Neural-network predictions for real and hypothetical materials (not simulated directly):

With ML-DFT (r2SCAN), we obtain for Mg3Pd2In3 (Pmmm) a daylight through a 10 nm film of 23 %. Calculations on orthorhombic HfTaIn (Fmmm) with ML-DFT (r2SCAN) yield a daylight through a 10 nm film of 22 %. With ML-DFT (r2SCAN), we obtain for hexagonal TaMoIr6 (P-6m2) a daylight through a 10 nm film of 10 %. With ML-DFT (r2SCAN), we obtain for rhombohedral HfNi4P2 (R-3m) a daylight through a 10 nm film of 35 %. With ML-DFT (r2SCAN), we obtain for rhombohedral CaGa4O2Tc (R-3m) a daylight through a 10 nm film of 34 %. Calculations on hexagonal Ni12Ir2Si7 (P-6) with ML-DFT (r2SCAN) yield a daylight through a 10 nm film of 27 %. With ML-DFT (r2SCAN), we obtain for tetragonal Nb5Cu4Sn4 (I4/m) a daylight through a 10 nm film of 23 %. With ML-DFT (r2SCAN), we obtain for Ba3Au2P4 (C2/m) a daylight through a 10 nm film of 41 %.